* La2CdHfO6 [R-3]: ML-r2SCAN estimated logarithmic volume derivative of the minimum direct bandgap -4.49 eV
* Rb3HoP2S8 [P2_1/c]: ML-r2SCAN+rVV10 (remark: 4f levels left out) estimated logarithmic volume derivative of the minimum direct bandgap 1.16 eV